Neural-network predictions for materials that may not exist.

[ML-r2SCAN, quasi-harmonic to first order] tetragonal Sr8SbAs5 (space group I-4): αV/3 at 300 K (r2SCAN) = 15.7 ppm/°C
[ML-r2SCAN meta-GGA] cubic FeS3O8 (space group Ia-3): bulk modulus B0 = 33.5 GPa
[ML-r2SCAN+U] orthorhombic NiSeO3 (space group Pnma), (001) face: ionization potential = 6.58 eV
[ML-r2SCAN+U] tetragonal AlNiMg30O32 (space group P4/mmm): shear elastic modulus = 128 GPa
[ML-r2SCAN+rVV10] ZrC (100)/MoS2 monolayer contact: unrelaxed interfacial cleavage energy = 0.58 J/m^2
[ML-r2SCAN meta-GGA] Hf4Pd20AgAl11In4 (space group P-1): bulk modulus B0 = 153 GPa
[ML-r2SCAN meta-GGA] tetragonal Sc5NSe4 (space group I4/m): enthalpy of formation = -1.79 eV per atom
[ML-r2SCAN meta-GGA] Rb2CeO3 (space group C2/m), (10-1) surface: ionization potential = 3.57 eV